Estimates for ideal, clean interfaces

formula; theory; remark; separation work [J/m²]
Ru2Si(100)/Ru(0001) interface; surrogate r2SCAN+rVV10; -; 4.74
Cmcm YGe3(010) on Pnma SrTa2O6(100); surrogate r2SCAN+rVV10; this method failed a lab check: work of separation; 1.51